ML-DFT (r2SCAN) predicts that orthorhombic Hf2CrN (hafnium chromium nitride) in Immm has a ρλ product along the best axis of 13 ×10⁻¹⁶ Ω m².
ML-DFT (r2SCAN) predicts that rhombohedral CaInO2 (calcium indium oxide) in R-3m has a ρλ product along the best axis of 18 ×10⁻¹⁶ Ω m².
ML-DFT (r2SCAN) gives orthorhombic intermetallic Ta6Fe5Cu in Immm a ρλ product along the best axis of 12 ×10⁻¹⁶ Ω m².
ML-DFT (r2SCAN) gives orthorhombic intermetallic CaZnMo in Pnma a ρλ product along the best axis of 16 ×10⁻¹⁶ Ω m².
ML-DFT (r2SCAN) gives orthorhombic B2GeRh5 in Immm a ρλ product along the best axis of 10 ×10⁻¹⁶ Ω m².
ML-DFT (r2SCAN) gives Ti2AlC in P63/mmc a ρλ product along the best axis of 13 ×10⁻¹⁶ Ω m².
ML-DFT (r2SCAN) gives MgRhGe in I4/mmm a ρλ product along the best axis of 14 ×10⁻¹⁶ Ω m².
ML-DFT (r2SCAN) predicts that orthorhombic O3Pt11Sb3Se24 in Imm2 has a ρλ product along the best axis of 53 ×10⁻¹⁶ Ω m².
ML-DFT (r2SCAN) predicts that tetragonal intermetallic InSmGa in P4/nmm has a ρλ product along the best axis of 17 ×10⁻¹⁶ Ω m².
ML-DFT (r2SCAN) predicts that monoclinic intermetallic CaLaMg4 in C2/m has a ρλ product along the best axis of 18 ×10⁻¹⁶ Ω m².
ML-DFT (r2SCAN) gives tetragonal CoFeGa2Rh2Ta2 in P-4m2 a ρλ product along the best axis of 20 ×10⁻¹⁶ Ω m².
ML-DFT (r2SCAN) gives Sc3MgAl12 in P4/mmm a ρλ product along the best axis of 13 ×10⁻¹⁶ Ω m².
ML-DFT (r2SCAN) predicts that orthorhombic intermetallic Ta2FeRh5 in Pbam has a ρλ product along the best axis of 15 ×10⁻¹⁶ Ω m².
ML-DFT (r2SCAN) predicts that ZrMnSi4W2 in P4/mmm has a ρλ product along the best axis of 20 ×10⁻¹⁶ Ω m².
ML-DFT (r2SCAN) predicts that tetragonal intermetallic Ba2SrMg3 in P4/mmm has a ρλ product along the best axis of 18 ×10⁻¹⁶ Ω m².
ML-DFT (r2SCAN) gives orthorhombic intermetallic Cu7ZnIn2 in Cmcm a ρλ product along the best axis of 9 ×10⁻¹⁶ Ω m².